Estimated by a model fitted to DFT

## InP, Y_In–B_In center
ML-HSE06 results
binding energy (B_In^{0} + Y_In^{0} → (B_In–Y_In)^{0}, isolated defects minus complex): 0.12 eV

## diamond-cubic Ge [Fd-3m], Cl on Ge's site next to a vacancy of Ge
ML-HSE06 results
remark: shallow levels aren't counted
acceptor ionization energy (-/0): 0.2 eV